Output of a DFT surrogate for materials that may not exist:

* In0.0625Al0.9375P/Zn0.3125Cd0.6875S heterojunction, strained to GaAs (001): ML-HSE06 with spin–orbit coupling (remark: this method failed a lab check) valence band step from the second layer to the first layer 0.71 eV
* BiSbO4 (P21/c), N on O's site, in the growth that favours it most: ML-r²SCAN with HSE06 band edges (remark: further charges may be stable) energy of defect formation with the Fermi level at the gap centre 2.95 eV